Surrogate-model predictions

Within estimated HSE06, antisite oxygen on the hafnium sublattice complexed with interstitial vanadium in HfO₂ (space group Pca2₁) is found to have a binding energy (positive = bound) for O_Hf[-1] + vanadiumᵢ[+1] -> (O_Hf–vanadiumᵢ)[0] of 3.14 eV.